Estimates from a network trained on simulations for real and hypothetical materials:

[ML-r²SCAN] YRh2Al3 (Cmcm): density of states at the Fermi level = 0.409 per eV per atom
[ML-r²SCAN] Zr2AuZn (P4/mmm): density of states at the Fermi level = 0.83 per eV per atom
[ML-r²SCAN] HfPd4Cd (P63mc): density of states at the Fermi level = 0.391 per eV per atom
[ML-r²SCAN] Mg6CoGa2 (Imm2): density of states at the Fermi level = 0.326 per eV per atom
[ML-r²SCAN] Ca3YZn3Au6 (I-4m2): density of states at the Fermi level = 0.481 per eV per atom
[ML-r²SCAN] BaPd4P2 (R-3m): density of states at the Fermi level = 0.572 per eV per atom
[ML-r²SCAN] Cu5GaSe6 (Fmm2): density of states at the Fermi level = 0.658 per eV per atom
[ML-r²SCAN] Zr3Ge2As2Au7 (P4mm): density of states at the Fermi level = 0.288 per eV per atom
[ML-r²SCAN] TaInSi18Mo9Pd2Au6 (P-3m1): density of states at the Fermi level = 0.259 per eV per atom
[ML-r²SCAN] BaTiCr (P4/nmm): density of states at the Fermi level = 0.706 per eV per atom
[ML-r²SCAN] GaPd2AuZn2 (P-3m1): density of states at the Fermi level = 0.301 per eV per atom
[ML-r²SCAN] BaLu7O12 (Im-3): density of states at the Fermi level = 0.432 per eV per atom
[ML-r²SCAN] Lu3GaO (P63/mmc): density of states at the Fermi level = 0.439 per eV per atom
[ML-r²SCAN] AlCoAu2 (P21): density of states at the Fermi level = 0.304 per eV per atom
[ML-r²SCAN] La6GeRhRu2 (R3): density of states at the Fermi level = 0.625 per eV per atom
[ML-r²SCAN] PtAg4Au7 (P-1): density of states at the Fermi level = 0.264 per eV per atom
[ML-r²SCAN] Y3Al2CuSi3Ni2 (P3m1): density of states at the Fermi level = 0.387 per eV per atom
[ML-r²SCAN] Mn3PdAs8 (P2/m): density of states at the Fermi level = 0.328 per eV per atom
[ML-r²SCAN] Au4Mg3Pt (P4/mmm): density of states at the Fermi level = 0.292 per eV per atom
[ML-r²SCAN] BaHf4Ag2Au (R-3m): density of states at the Fermi level = 0.75 per eV per atom
[ML-r²SCAN] CaLaRu2Ge4 (P1): density of states at the Fermi level = 0.428 per eV per atom
[ML-r²SCAN+rVV10] Ca3PtSn3Bi2 (P-62m): density of states at the Fermi level = 0.433 per eV per atom
[ML-r²SCAN] VW5Cr4 (P4/mmm): density of states at the Fermi level = 0.474 per eV per atom
[ML-r²SCAN] YTi4N5 (Immm): density of states at the Fermi level = 0.400 per eV per atom
[ML-r²SCAN] Ca3Mg3In3Sn4Sb2 (Imm2): density of states at the Fermi level = 0.250 per eV per atom
[ML-r²SCAN] Sc4CuAgGa2 (Cmm2): density of states at the Fermi level = 0.586 per eV per atom
[ML-r²SCAN] AgSc3Au (P21/m): density of states at the Fermi level = 0.647 per eV per atom
[ML-r²SCAN+rVV10] Al5Te6 (C2/m): density of states at the Fermi level = 0.259 per eV per atom
[ML-r²SCAN] HgMnPd2Se6 (R3): density of states at the Fermi level = 0.322 per eV per atom
[ML-r²SCAN] AlMo4N5 (Pm): density of states at the Fermi level = 0.237 per eV per atom
[ML-r²SCAN] VMnCo4Ga2 (R-3m): density of states at the Fermi level = 0.386 per eV per atom
[ML-r²SCAN] Hf5Ta3Al2Fe10 (P2/m): density of states at the Fermi level = 0.277 per eV per atom